Machine-learning estimates, not calculations

a film of cubic Co2MnGe(110) on cubic CeO2(110) was studied in ML-estimated r2SCAN+rVV10 (remark: this method failed a lab check: work of separation), where its work per unit area to separate the interface into two free surfaces equals 2.34 J m⁻².
Within ML-estimated r2SCAN+rVV10, a film of cubic TiC(100) on tetragonal ZrSiSe(001) is found to have a work per unit area to separate the interface into two free surfaces of 0.43 J m⁻².
TiAl(101) in contact with Y2Si2O7(111) was studied in ML-estimated r2SCAN+rVV10 (remark: this method failed a lab check: a work of adhesion's change between two substrates), where its reversible work per unit area to separate the interface into two free surfaces equals 1.29 J m⁻².
a film of hexagonal Y5Si3(0001) on hexagonal Os(0001) was studied in ML-estimated r2SCAN+rVV10, where its work per unit area to separate the interface into two free surfaces equals 3.76 J m⁻².
Within ML-estimated r2SCAN+rVV10, a film of cubic TiW(110) [bcc (110)] on cubic ZrN(100) is found to have a work per unit area to separate the interface into two free surfaces of 2.7 J m⁻².
a film of rhombohedral Y2C(0001) on orthorhombic FeAl3Si2(001) was studied in ML-estimated r2SCAN+rVV10, where its work per unit area to separate the interface into two free surfaces equals 2.68 J m⁻².
a film of cubic TiN(100) on cubic TbNiSb(100) was studied in ML-estimated r2SCAN+rVV10 (remark: this method failed a lab check: work of separation), where its work per unit area to separate the interface into two free surfaces equals 1.56 J m⁻².
a film of cubic NdZn(111) on cubic HfRu(111) was studied in ML-estimated r2SCAN+rVV10, where its work per unit area to separate the interface into two free surfaces equals 3.59 J m⁻².
Within ML-estimated r2SCAN+rVV10, TiAl(101) in contact with Ni2Si(100) (remark: this method has passed no lab check, and failed one on pairs that react) is found to have a reversible work per unit area to separate the interface into two free surfaces of 3.71 J m⁻².
Pnnm PtO2(100) on F-43m InSb(110) was studied in ML-estimated r2SCAN+rVV10, where its work per unit area to separate the interface into two free surfaces equals 2.25 J m⁻².
Within ML-estimated r2SCAN+rVV10, R-3m Bi2GeTe4(0001) on Fm-3m SrSe(100) is found to have a work per unit area to separate the interface into two free surfaces of 0.3 J m⁻².
a film of tetragonal MoSi2(101) on cubic CoAl(110) was studied in ML-estimated r2SCAN+rVV10, where its work per unit area to separate the interface into two free surfaces equals 3.7 J m⁻².